Output of a DFT surrogate for known or invented materials:

KCu2As [C2/m], K migration by the vacancy mechanism, path: the easiest by ML-r2SCAN on a learned potential's paths → activation barrier for hopping 0.35 eV
CaSe [Fm-3m], Se migration by the interstitial mechanism, path: the easiest by ML-r2SCAN+rVV10 on a learned potential's paths → activation barrier for hopping 0.18 eV